Surrogate-model predictions

{"formula": "yttrium scandate (100) [Pnma] on silver chloride (110) [Fm-3m]", "xc": "ML-estimated r²SCAN+rVV10", "work per unit area to separate the interface into two free surfaces [J/m^2]": 1.21}
{"formula": "titanium nitride (100) [Fm-3m] on calcium selenide (100) [Fm-3m]", "xc": "ML-estimated r²SCAN+rVV10", "remark": "this method failed a lab check: work of separation", "work per unit area to separate the interface into two free surfaces [J/m^2]": 0.63}
{"formula": "niobium diboride (10-11) [P6/mmm] on gallium nitride (10-10) [P63mc]", "xc": "ML-estimated r²SCAN+rVV10", "remark": "this method failed a lab check: work of separation", "work per unit area to separate the interface into two free surfaces [J/m^2]": 1.73}
{"formula": "YIr2(110) [Fd-3m] on nickel antimonide (0001) [P63/mmc]", "xc": "ML-estimated r²SCAN+rVV10", "work per unit area to separate the interface into two free surfaces [J/m^2]": 3.78}
{"formula": "thorium monophosphide (100) [Fm-3m] on aluminum(111) [Fm-3m]", "xc": "ML-estimated r²SCAN+rVV10", "work per unit area to separate the interface into two free surfaces [J/m^2]": 1.35}
{"formula": "iron palladium (101) [P4/mmm] on silver(110) [Fm-3m]", "xc": "ML-estimated r²SCAN+rVV10", "work per unit area to separate the interface into two free surfaces [J/m^2]": 2.46}
{"formula": "aluminum diboride (0001) [P6/mmm] on tungsten diboride (10-12) [P63/mmc]", "xc": "ML-estimated r²SCAN+rVV10", "work per unit area to separate the interface into two free surfaces [J/m^2]": 3.18}
{"formula": "TbZn(100) [Pm-3m] on indium(001) [I4/mmm]", "xc": "ML-estimated r²SCAN+rVV10", "work per unit area to separate the interface into two free surfaces [J/m^2]": 2.25}
{"formula": "I41/amd WB(001) on I4/mcm Mo2B(101)", "xc": "ML-estimated r²SCAN+rVV10", "work per unit area to separate the interface into two free surfaces [J/m^2]": 4.96}
{"formula": "lanthanum rhodate (001) [Pnma] on antimony selenide (101) [Pnma]", "xc": "ML-estimated r²SCAN+rVV10", "work per unit area to separate the interface into two free surfaces [J/m^2]": 0.8}
{"formula": "zirconium digermanide (010) [Cmcm] on indium antimonide (110) [F-43m]", "xc": "ML-estimated r²SCAN+rVV10", "remark": "this method failed a lab check: work of separation", "work per unit area to separate the interface into two free surfaces [J/m^2]": 1.21}
{"formula": "Pd2B(010) [Pnnm] on V2B3(111) [Cmcm]", "xc": "ML-estimated r²SCAN+rVV10", "work per unit area to separate the interface into two free surfaces [J/m^2]": 3.2}
{"formula": "P63/mmc Ti2GaC(0001) on P63/mmc Ti(10-11)", "xc": "ML-estimated r²SCAN+rVV10", "work per unit area to separate the interface into two free surfaces [J/m^2]": 4.37}
{"formula": "Al3Sc(111) on Pb-ended PbTiO3(100) (tetragonal perovskite structure)", "xc": "ML-estimated r²SCAN+rVV10", "remark": "this method failed a lab check: a work of adhesion's change between two substrates", "reversible work per unit area to separate the interface into two free surfaces [J/m^2]": 0.89}
{"formula": "yttrium disilicide (103) [I41/amd] on titanium nitride (100) [Fm-3m]", "xc": "ML-estimated r²SCAN+rVV10", "work per unit area to separate the interface into two free surfaces [J/m^2]": 1.13}
{"formula": "KSnAs(10-10) [P63mc] on SrAs(10-10) [P-62m]", "xc": "ML-estimated r²SCAN+rVV10", "work per unit area to separate the interface into two free surfaces [J/m^2]": 0.79}
{"formula": "PZT 50/50 (110) [I4mm] [perovskite (100)] on Sr3Sn2O7(100) [Cmcm]", "xc": "ML-estimated r²SCAN+rVV10", "work per unit area to separate the interface into two free surfaces [J/m^2]": 2.81}
{"formula": "Sb2Te(0001) [P-3m1] on arsenic trisulfide (010) [P21/c]", "xc": "ML-estimated r²SCAN+rVV10", "remark": "this method failed a lab check: work of separation", "work per unit area to separate the interface into two free surfaces [J/m^2]": 0.26}
{"formula": "Si2CN4(100) [Aea2] on titanium cobalt antimonide (110) [F-43m]", "xc": "ML-estimated r²SCAN+rVV10", "work per unit area to separate the interface into two free surfaces [J/m^2]": 1.62}
{"formula": "Fm-3m Co2MnSn(110) on I4/mcm Mo5Ge3(110)", "xc": "ML-estimated r²SCAN+rVV10", "work per unit area to separate the interface into two free surfaces [J/m^2]": 3.68}
{"formula": "Fm-3m TbN(100) on Pnma BaBr2(100)", "xc": "ML-estimated r²SCAN+rVV10", "work per unit area to separate the interface into two free surfaces [J/m^2]": 0.43}
{"formula": "zirconium ditelluride (0001) [P-3m1] on cadmium sulfide (0001)A [P63mc]", "xc": "ML-estimated r²SCAN+rVV10", "remark": "this method failed a lab check: work of separation", "work per unit area to separate the interface into two free surfaces [J/m^2]": 0.42}
{"formula": "Rb2PtC2(10-10) [P-3m1] on gallium nitride (10-10) [P63mc]", "xc": "ML-estimated r²SCAN+rVV10", "work per unit area to separate the interface into two free surfaces [J/m^2]": 0.57}
{"formula": "ThGe(100) [Fm-3m] on KNdS2(0001) [R-3m]", "xc": "ML-estimated r²SCAN+rVV10", "remark": "this method failed a lab check: work of separation", "work per unit area to separate the interface into two free surfaces [J/m^2]": 0.28}
{"formula": "ruthenium diboride (100) [Pmmn] on Te4O9(0001) [R-3]", "xc": "ML-estimated r²SCAN+rVV10", "remark": "this method failed a lab check: work of separation", "work per unit area to separate the interface into two free surfaces [J/m^2]": 1.57}
{"formula": "magnesium(0001) [P63/mmc] on Cr5B3(001) [I4/mcm]", "xc": "ML-estimated r²SCAN+rVV10", "work per unit area to separate the interface into two free surfaces [J/m^2]": 2.86}
{"formula": "iron rhodium (100) [Pm-3m] on tantalum nitride (11-20) [P-6m2]", "xc": "ML-estimated r²SCAN+rVV10", "work per unit area to separate the interface into two free surfaces [J/m^2]": 4.48}
{"formula": "InGaN2(010) [Pmc21] [wurtzite (10-10)] on titanium dioxide (100) [P42/mnm]", "xc": "ML-estimated r²SCAN+rVV10", "work per unit area to separate the interface into two free surfaces [J/m^2]": 1.35}
{"formula": "NiMnSb(111) [F-43m] on barium hexafluorotitanate (11-20) [R-3m]", "xc": "ML-estimated r²SCAN+rVV10", "remark": "this method failed a lab check: work of separation", "work per unit area to separate the interface into two free surfaces [J/m^2]": 0.97}
{"formula": "BaNbO3(111) [Pm-3m] on boron(10-11) [R-3m]", "xc": "ML-estimated r²SCAN+rVV10", "remark": "this method failed a lab check: work of separation", "work per unit area to separate the interface into two free surfaces [J/m^2]": 3.37}
{"formula": "iridium(111)/orthorhombic perovskite-structured sodium tantalate (010)", "xc": "ML-estimated r²SCAN+rVV10", "remark": "this method failed a lab check: a work of adhesion's change between two substrates", "reversible work per unit area to separate the interface into two free surfaces [J/m^2]": 0.81}
{"formula": "Fm-3m YN(100) on P42/mnm TiO2(100)", "xc": "ML-estimated r²SCAN+rVV10", "work per unit area to separate the interface into two free surfaces [J/m^2]": 0.84}